Machine-learning estimates, not calculations

crystal; symmetry; case; theory; remark; result
monoclinic HfO2; -; Ta occupying one Hf site as a nearest neighbour of Re on the Hf sublattice; ML-estimated HSE06; -; binding energy of the neutral pair 0.22 eV
4H-SiC; P63mc; first-neighbour pair formed by one Mn atom in an interstitial position and the Cr interstitial; ML-HSE06; -; binding energy of the complex formed via Cr_i(+1) + Mn_i(+2) → Cr_i–Mn_i(+3) 0.11 eV
α-Al2O3; -; fluorine atom at an interstitial site beside niobium at an aluminum site; ML-estimated HSE06; shallow levels aren't counted; 0/-1 charge-state transition energy above the VBM 5.52 eV
monoclinic ZrO2; P21/c; Se on O's site next to interstitial Fe; ML-predicted HSE06; -; neutral binding energy 0.36 eV
low quartz (SiO2); -; Sc on Si's site next to a vacancy of Si; estimated HSE06; shallow levels aren't counted; position of the -3/-5 level above the VBM 6.27 eV